Estimated by a model fitted to DFT

When Imm2 Cu2SnTe3(010) on I41/amd ScVO4(100) is calculated with ML-r²SCAN+rVV10 (remark: this method failed a lab check: work of separation), the work of separation is 0.45 J/m².
We ran ML-r²SCAN+rVV10 on orthorhombic Hf$_3$AlN (010) on a tetragonal Sn (101) substrate and found that its work of separation is 3.23 J/m².